Output of a DFT surrogate for possibly hypothetical materials (not simulated directly).

When La2Sb on AlN(000-1) is calculated with ML-r²SCAN, the interface energy is 1.39 J/m².

We ran ML-r2SCAN with HSE06 band edges on the ScNiGa2/AlGaN2(000-1) contact (remark: this method failed a lab check) and found that its electron barrier is 1.87 eV.

When N on O's site in ZnGa2O4 [Fd-3m] is calculated with ML-r2SCAN with HSE06 band edges (remark: further charges may be stable), the transition level above valence band (0/-1) is 2.14 eV.

We ran an ML model of a dielectric-dependent hybrid + spin-orbit coupling on β-Al0.5In0.25Ga1.25O3/β-Al1.25Ga0.75O3, (−201) orientation, at the in-plane lattice constant of β-Ga2O3 (remark: this method failed a lab check) and found that its electron barrier from the first layer into the second is 0.74 eV.

We ran ML-HSE06 on MgO16Sr15 [Im-3m] and found that its estimated band gap is 4.73 eV.

When a film of NbP(001) on In6S7(100) is calculated with ML-r2SCAN+rVV10 with HSE06 band edges (remark: this method failed a lab check), the electron barrier is 0.24 eV.

We ran ML-HSE06 on Al5O14TiY3 [Pm] and found that its electronic permittivity is 3.65.

We ran ML-r2SCAN+rVV10 on Ba2CaSe3 [R3m] and found that its formation energy is -2.31 eV per atom.

When amorphous Ge33.5B3.4La1.1O37.7N24.1 is calculated with ML-r2SCAN+rVV10 (remark: a learned potential made the glass), the Young's modulus is 87 GPa.

When Ni7O10Zn3 [Cmmm] is calculated with ML-HSE06, the estimated band gap is 3.58 eV.

When amorphous Ni40Si38C22 oxide is calculated with ML-r²SCAN (remark: a learned potential made the glass), the static dielectric constant is 5.99.

We ran ML-r²SCAN on As2NiZr(001) [Cmcm] and found that its surface energy is 0.93 J/m².

We ran ML-r2SCAN+rVV10 on amorphous C:H (33 at.% H, 3.156 g/cm3) (remark: a learned potential made the glass) and found that its formation energy is 0.38 eV/atom.

We ran ML-r²SCAN on Cu3In(111) [Pm-3m] and found that its adsorption energy of O by r2SCAN is 0.67 eV.

We ran ML-r²SCAN on the (001) surface of Ge2WO5 [Pbcn] and found that its ionization potential is 6.22 eV.

When GdLa3O36Sb12(11-1) [P2_1] (from the bulk band edges) is calculated with ML-HSE06, the ionization potential is 8.22 eV.

When C11H8CoN4Ba7 [P-1] is calculated with ML-r2SCAN+rVV10, the shear modulus is 18.9 GPa.

We ran ML-r2SCAN+rVV10 on ordered In0.25Al0.75Sb [P-43m] and found that its mean linear thermal expansion at 300 K is 4.8 ppm/K.

When MgO4SnZr [P-6] is calculated with ML-HSE06, the estimated band gap is 2.64 eV.

We ran ML-r²SCAN on a Sn3Ir gate electrode on amorphous ZrO2 (remark: a learned potential made the glass; this method failed a lab check) and found that its effective work function is 4.23 eV.

We ran ML-r2SCAN+rVV10 on CaHf4Mg3Se24Y8(100) [C2] and found that its ionization potential is 5.66 eV.

When Fm-3m CeO2(110) on P-4m2 AlInAs2(001) [zincblende (100)] is calculated with ML-r2SCAN+rVV10 with HSE06 band edges, the valence offset (film less substrate) is -2.53 eV.

We ran ML-r2SCAN+U on F11Fe2Nb2O7Rh3 [Pnma] and found that its bulk modulus is 105 GPa.

When amorphous (Ga0.81La0.19)2O3 is calculated with ML-r2SCAN with HSE06's shift (remark: a learned potential made the glass; this method failed a lab check), the estimated Tauc gap is 4.05 eV.